Estimated by a model fitted to DFT

* ZrNi3(10-10)/bcc W(111): estimated r2SCAN+rVV10 interface separation energy 4.47 J/m^2
* Sm(0001)/Cr3C(001): estimated r2SCAN+rVV10 interface separation energy 3.66 J/m^2
* Ir2Si(010)/Ir(100): estimated r2SCAN+rVV10 interface separation energy 5.09 J/m^2
* BiO2(100)/InGaN2(010) [wurtzite (10-10)]: estimated r2SCAN+rVV10 interface separation energy 1.28 J/m^2
* TiSe2(0001)/MoSi2(101): estimated r2SCAN+rVV10 interface separation energy 0.91 J/m^2
* I-43m Li3NbO4(110) on I-42d ZnSnP2(110): estimated r2SCAN+rVV10 interface separation energy 0.66 J/m^2
* MoB2(10-11)/β-W(110): estimated r2SCAN+rVV10 interface separation energy 5.37 J/m^2
* SrMoO4(001)/LaCrO3(001): estimated r2SCAN+rVV10 interface separation energy 1.01 J/m^2
* CuAu(001)/RbHoS2(10-14): estimated r2SCAN+rVV10 (remark: this method failed a lab check: work of separation) interface separation energy 1.34 J/m^2
* NiSb2(101)/Rh(111): estimated r2SCAN+rVV10 interface separation energy 2.75 J/m^2
* Fm-3m Ir(111) on P63/mmc Hf(10-10): estimated r2SCAN+rVV10 interface separation energy 5.77 J/m^2
* RuO2(101)/TiO2(100) [P42/mnm]: estimated r2SCAN+rVV10 (remark: this method failed a lab check: work of separation) interface separation energy 0.65 J/m^2
* YB12(110)/Ti2GaN(0001): estimated r2SCAN+rVV10 interface separation energy 5.7 J/m^2
* VTc(111)/Cs(111): estimated r2SCAN+rVV10 interface separation energy 0.89 J/m^2
* Nb3Sn(100)/NdPt2(100): estimated r2SCAN+rVV10 interface separation energy 4.16 J/m^2
* Bi2TeO6(010)/cubic PbTiO3(100): estimated r2SCAN+rVV10 interface separation energy 1.67 J/m^2
* Ga(010) on KCl(110) (rock salt structure): estimated r2SCAN+rVV10 (remark: this method failed a lab check: a work of adhesion's change between two substrates) work of interfacial separation per unit area 0.37 J/m^2
* CuAl2(110)/BaSiO3(001): estimated r2SCAN+rVV10 (remark: this method failed a lab check: work of separation) interface separation energy 1.05 J/m^2
* Zn2SnO4(100) [spinel (110)]/Cu2O(110): estimated r2SCAN+rVV10 interface separation energy 1.78 J/m^2
* Ni3S2(01-12)/InS(100): estimated r2SCAN+rVV10 (remark: this method failed a lab check: work of separation) interface separation energy 0.9 J/m^2
* Li2S(111)/CuInSe2(101): estimated r2SCAN+rVV10 interface separation energy 0.4 J/m^2
* I41/amd Sn(110) on I4/mmm Sr2TiO4(110): estimated r2SCAN+rVV10 (remark: this method failed a lab check: work of separation) interface separation energy 0.63 J/m^2
* P-6m2 LiPd(0001) on Pbcn Mo2C(111): estimated r2SCAN+rVV10 interface separation energy 3.24 J/m^2
* Cd(10-10)/ZnGeAs2(110): estimated r2SCAN+rVV10 (remark: this method failed a lab check: work of separation) interface separation energy 1.01 J/m^2
* Pnma NiSi(001) on Pnma Pt3Ge2(100): estimated r2SCAN+rVV10 interface separation energy 3.27 J/m^2
* Ba3Nb2O8(01-12)/BaSnO3(100): estimated r2SCAN+rVV10 interface separation energy 1.33 J/m^2
* PaAs(100)/HoRh(111): estimated r2SCAN+rVV10 interface separation energy 3.01 J/m^2
* NbSe2(0001)/SrNiF6(11-20): estimated r2SCAN+rVV10 (remark: this method failed a lab check: work of separation) interface separation energy 0.33 J/m^2
* MnAl(001)/LiPb(10-11): estimated r2SCAN+rVV10 interface separation energy 1.9 J/m^2
* Pt3Sn(111) on CrB-structured YSi(010): estimated r2SCAN+rVV10 (remark: this method has passed no lab check, and failed one on pairs that react) work of interfacial separation per unit area 2.93 J/m^2
* Ni(111)/YSb(100): estimated r2SCAN+rVV10 interface separation energy 2.42 J/m^2
* MoN(10-10)/K2PtS2(011): estimated r2SCAN+rVV10 (remark: this method failed a lab check: work of separation) interface separation energy 0.74 J/m^2